Crystal; Space group; System; Functional; Specific surface energy [J/m2]
phosphammite ((NH4)2HPO4); -; (100) face; ML-r²SCAN; 0.25
Cu4Bi2O; No. 2; (001) face; ML-r²SCAN; 0.19